These calculated values have been blurred a little, so none is exact

diamond-cubic carbon (#227), Li(i) diffusion, charge state +1 by approximate DFT-r2SCAN -> three-dimensional migration energy 1.78 eV
BeO (P63mc), Mg migration by the vacancy mechanism, wurtzite, on Be's site, paired with a vacancy of Be, charge -2 by approximate DFT-r2SCAN -> migration barrier within the (0 0 1) plane 1.62 eV
BN (F-43m), Zn migration by the interstitial mechanism, zinc-blende, charge 0 by approximate DFT-r2SCAN (remark: At the highest saddle the closed shell isn't the lowest electronic state) -> three-dimensional migration energy 4.34 eV
anatase titania (#141), H(i) diffusion, charge state +1 by approximate DFT-HSE06 -> migration barrier within the (0 0 1) plane 0.26 eV
Al2O3 (R-3c), Hf migration by the interstitial mechanism, corundum, charge +2 by approximate DFT-HSE06 -> migration barrier height along [0 0 1] 2.92 eV
rhombohedral lithium tantalate (#161), Pt(i) diffusion, charge state +2 by approximate DFT-r2SCAN -> three-dimensional migration energy 1.58 eV
fcc copper (#225), copper-vacancy-assisted migration of copper-site zinc by approximate DFT-r2SCAN -> three-dimensional migration energy 0.55 eV
bixbyite yttria (#206), Ru(i) diffusion, charge state +2 by approximate DFT-r2SCAN (remark: At the highest saddle the closed shell isn't the lowest electronic state; If the spin changes on the way, to 2 unpaired electrons, the barrier in r2SCAN could be as low as 3.00 eV; If the spin changes on the way, to 2 unpaired electrons, the barrier in HSE06 could be as low as 3.08 eV; If the spin changes on the way, to 4 unpaired electrons, the barrier in r2SCAN in the smaller cell could be as low as 3.35 eV) -> three-dimensional migration energy 3.66 eV
MgO (Fm-3m), Al migration by the vacancy mechanism, rock-salt, on Mg's site, paired with a vacancy of Mg, charge -1 by approximate DFT-r2SCAN -> three-dimensional migration energy 1.97 eV
GaSb (F-43m), Br migration by the interstitial mechanism, zinc-blende, charge +1 by approximate DFT-r2SCAN (remark: The final single points moved r2SCAN's barrier by -0.14 eV, so it depends on the k-points, or on which electronic state a run finds) -> three-dimensional migration energy 1.32 eV